{"compound": "Sm₃SbO₆", "space_group": "Cmc2₁, orthorhombic", "system": "for T = 300 K", "method": "ML-r2SCAN", "isotopically pure lattice thermal conductivity [W/(m K)]": 2.54}
{"compound": "dibarium titanate", "space_group": "Pnma, orthorhombic", "method": "ML-r2SCAN", "remark": "without LO-TO splitting", "highest zone-center phonon frequency [cm⁻¹]": 800}
{"compound": "Na₂Ta₄O₁₁", "space_group": "R3̄c, rhombohedral", "system": "Fe-on-Ta substitution", "method": "ML-r2SCAN with HSE06 band edges", "remark": "further charges may be stable", "transition level above valence band (0/-1) [eV]": 1.71}
{"compound": "Hf solute in Pd at 550 K", "method": "ML-r2SCAN", "free energy of segregation to grain boundaries [eV]": -0.02}
{"compound": "β-Al₁.₂₅In₀.₅Ga₀.₂₅O₃/β-AlIn₀.₅Ga₀.₅O₃, coherently strained to (010)-oriented β-Al₀.₅Ga₁.₅O₃", "method": "an ML model of a dielectric-dependent hybrid with spin–orbit coupling", "remark": "this method failed a lab check", "electron barrier from the first layer into the second [eV]": -0.39}
{"compound": "Sr2Hf5AlGaAu6", "space_group": "Pmmn", "method": "ML-r2SCAN", "plasma frequency [eV]": 2.52}
{"compound": "AlAs0.0625Sb0.9375/Si0.96875Sn0.03125 on GaAs(110)", "method": "ML-HSE06 with spin–orbit coupling", "remark": "this method failed a lab check", "electron barrier from the first layer into the second [eV]": 0.08}
{"compound": "diindium tritelluride(100) surface", "space_group": "Pnma, orthorhombic", "method": "ML-r2SCAN+rVV10", "ionization potential [eV]": 5.39}
{"compound": "bilayer PdO2 (group 164)", "method": "ML-r2SCAN+rVV10", "remark": "this method failed a lab check", "work of separation [J/m²]": 0.384}
{"compound": "In0.3125Ga0.6875As0.375P0.625/In0.5625Al0.4375As0.4375P0.5625 on GaAs0.25P0.75(110)", "method": "ML-HSE06 with spin–orbit coupling", "remark": "this method failed a lab check", "hole barrier from the first layer into the second [eV]": 0.09}
{"compound": "MgSe/In₀.₉₃₇₅Al₀.₀₆₂₅As₀.₁₂₅P₀.₈₇₅, coherently strained to (110)-oriented InP", "method": "ML-HSE06 with spin–orbit coupling", "remark": "this method failed a lab check", "hole barrier from the first layer into the second [eV]": -1.49}
{"compound": "Al0.8125Ga0.1875As0.9375Sb0.0625/In0.1875Al0.8125As0.4375P0.5625 on Al0.1875Ga0.8125As(001)", "method": "ML-HSE06 with spin–orbit coupling", "remark": "this method failed a lab check", "electron barrier from the first layer into the second [eV]": -0.18}
{"compound": "Cu6NbVSe8", "space_group": "P-42m", "method": "ML-r2SCAN", "mean lattice thermal conductivity with one isotope of each element at 300 K by the Boltzmann equation in r2SCAN [W/(m K)]": 5.5}
{"compound": "InAs0.1875P0.8125/CdS0.8125Se0.1875 on InAs0.5P0.5(001)", "method": "ML-HSE06 with spin–orbit coupling", "remark": "this method failed a lab check", "hole barrier from the first layer into the second [eV]": 0.82}
{"compound": "ZnIr₄Sn₃", "space_group": "I4/mmm, tetragonal", "method": "ML-r2SCAN", "estimated band gap [eV]": 0.00}
{"compound": "ThCaSn₂", "space_group": "Pmmn, orthorhombic", "method": "ML-r2SCAN", "formation energy [eV per atom]": -0.69}
{"compound": "amorphous As9Hf91", "method": "ML-r2SCAN+rVV10", "remark": "a learned potential made the glass", "Young's modulus [GPa]": 99}
{"compound": "Nb₉Si₂Sb(123̄2) surface", "space_group": "P3̄c1, trigonal", "method": "ML-r2SCAN", "work function [eV]": 3.79}
{"compound": "non-crystalline TiSiTeOx (Ti:Si:Te = 71:15:14)", "method": "ML-r2SCAN+rVV10", "remark": "a learned potential made the glass", "formation energy [eV/atom]": -2.92}
{"compound": "amorphous Mg82Si18 oxynitride with 10% N", "method": "ML-r2SCAN", "remark": "a learned potential made the glass", "estimated gap with tail states [eV]": 3.00}
{"compound": "aluminium antimonide", "space_group": "P6₃mc, hexagonal", "method": "ML-r2SCAN", "mean lattice thermal conductivity with one isotope of each element at 300 K by the Boltzmann equation in r2SCAN [W/(m K)]": 50}
{"compound": "LiSrAlN₂(102) surface", "space_group": "P2₁/c, monoclinic", "method": "ML-r2SCAN", "surface energy [J/m²]": 0.96}
{"compound": "CaAgSb", "space_group": "Pnma, orthorhombic", "system": "interstitial H", "method": "ML-r2SCAN with HSE06 band edges", "remark": "further charges may be stable", "transition level above valence band (0/-1) [eV]": 0.00}
{"compound": "NaMg2RhH8", "space_group": "P-3m1", "system": "(01-12) surface", "method": "ML-r2SCAN", "surface energy [J/m²]": 0.36}